Learned estimates of DFT results for possibly hypothetical materials (not first-principles results).

Formula	Space group	Case	Method	Remark	Charge-state +1 formation energy (E_F at the VB maximum) [eV]
cubic ordered Ga₀.₇₅Al₀.₂₅Sb	#215	Si_Ga defect, under the most favorable growth conditions for the defect	ML-r2SCAN+rVV10 with HSE06 band edges	further charges may be stable	0.27
hexagonal La₃CuSnSe₇	#173	Cr_Cu defect, under the most favorable growth conditions for the defect	ML-r2SCAN+rVV10 with HSE06 band edges	further charges may be stable	-0.02
Ag2InAlTe4	I-4	La on Te's site, in the growth that favours it most	ML-r2SCAN+rVV10 with HSE06 band edges	further charges may be stable	2.81
AgTiCdSiSe4	I-4	Se vacancy, in the growth that favours it most	ML-r2SCAN with HSE06 band edges	further charges may be stable	1.65
ScAl3C3	P63/mmc	interstitial H, in the growth that favours it most	ML-r2SCAN with HSE06 band edges	further charges may be stable	0.53
monoclinic ordered AgGaTe₁.₅Se₀.₅	#5	F_Se defect, under the most favorable growth conditions for the defect	ML-r2SCAN+rVV10 with HSE06 band edges	further charges may be stable	1.16
monoclinic NaSbS₂	#15	O_Sb defect, under the most favorable growth conditions for the defect	ML-r2SCAN with HSE06 band edges	further charges may be stable	1.55
orthorhombic K₂WO₄	#18	Sr_K defect, under the most favorable growth conditions for the defect	ML-r2SCAN with HSE06 band edges	further charges may be stable	-3.85